A fitted model's guesses for possibly hypothetical materials (not first-principles results)

Formula & Theory & Remark & Schottky barrier to the conduction band [eV] \\
\hline
Ni(111) on top of BeO₂H₂(001), lattice match 3 & ML-r2SCAN+rVV10 with HSE06 band edges & this method failed a lab check & 2.64 \\